Estimates, from a fitted model

Columns: ML-estimated compression modulus [gigapascals]; ML-estimated thermal conductivity κ [W/(m K)]; ML-estimated Debye θ [K]; ML-estimated formation enthalpy [eV/at.]; ML-estimated Young modulus [GPa]
Ta₁₇La₂: 150 12.4 227 0.03 155
ZrZnS₃: 51 1.84 289 -1.46 65
Hf₆B₅: 190 34.8 441 -0.79 340
Rb₀.₇₅K₀.₂₅N₃: 18.3 1.49 243 -0.02 26.2
cubic La₂Mg₀.₉Mn₀.₁O₄ (Fd3̄m, no. 227): 135 2.93 442 -3.50 172
orthorhombic Ba₂YK₄O₈ (Cmmm, no. 65): 52 1.27 292 -2.15 58
MoYN₃: 95 7.7 421 -0.99 143
ScMgSi₄N₇: 203 9.5 861 -1.46 314